Estimates, from a fitted model

As discussed, the ML-estimated lattice constant a of Ba$_6$Nd$_2$Ge$_4$O$_{17}$ (P6$_3$/mmc, hexagonal) is 6.55 Å.